1. MgI2(0001) with a CaO(100) overlayer: ML-r2SCAN+rVV10 shortest interatomic distance across the interface 3.48 angstrom
2. holmium bismuth cobalt selenide HoBiCo2Se5 in Pm, monoclinic: ML-r2SCAN+rVV10 (remark: 4f moments left out) min(E_non-FM) − E_FM -124 meV per magnetic atom